Task: estimate the ML-r2SCAN+rVV10 result for Hf$_{5}$Si$_{3}$ (10$\bar{1}$1) (P6$_{3}$/mcm)/Ag (100) (Fm$\bar{3}$m) (remark: this method failed a lab check).
Answer: work of separation 2.7 J/m²

Task: estimate the ML model of a dielectric-dependent hybrid + spin-orbit coupling result for the junction between KTa$_{0.75}$Nb$_{0.25}$O$_{3}$ and SrTiO$_{3}$ on a (001) NdScO$_{3}$ substrate (remark: this method failed a lab check).
Answer: hole barrier from the first layer into the second -0.3 eV

Q: What does ML-HSEsol give for RbLi2P (space group Pmmn)?
A: The estimated band gap is 1.6 eV.

Task: estimate the ML-r2SCAN+rVV10 result for 1L-InSe on a PdBi$_{2}$ electrode.
Answer: unrelaxed work of separation 0.3 J/m²

Task: estimate the ML-HSE06, on the structure from HSEsol result for N$_{6}$OP$_{4}$ (space group Pc).
Answer: electronic permittivity in HSE06 3.4

Task: estimate the ML-r2SCAN+rVV10 result for bilayer TaS$_{2}$Br$_{2}$ (remark: this method failed a lab check).
Answer: work of separation 0.22 J/m²

Task: estimate the ML-r²SCAN result for the (001) surface of CoHf6N4 (space group Cmcm).
Answer: work function 3.4 eV

Task: estimate the ML-HSE result for PtAsTe (space group Cm).
Answer: estimated band gap 0.0 eV

Task: estimate the ML-r2SCAN+rVV10 result for Al (111) deposited on NaTaO$_{3}$ (120) (remark: this method failed a lab check).
Answer: work of separation 0.8 J/m²

Task: estimate the ML-r²SCAN result for CsGdNaO$_{14}$Ta$_{3}$Ti$_{2}$ (space group P1) (remark: without LO-TO splitting).
Answer: top optical phonon 940 cm-1

Task: estimate the ML-r²SCAN result for the (12$\bar{3}$0) BaCa$_{2}$In$_{6}$O$_{12}$ surface (space group P$\bar{6}$) (from the bulk band edges).
Answer: ionization energy 5.8 eV

Q: What does ML-r²SCAN give for a single sulfur impurity atom in alpha-Cr?
A: The heat of solution from its element is 1.3 eV.